A fitted model's guesses for materials that may not exist (not simulated directly).

KTcO<sub>4</sub> (space group P2<sub>1</sub>/c) / ML-HSE06 / predicted band gap E<sub>g</sub> 4.99 eV
C<sub>13</sub>H<sub>18</sub>N<sub>2</sub>O<sub>2</sub>S (space group P-1) / ML-HSE06 / predicted band gap E<sub>g</sub> 4.26 eV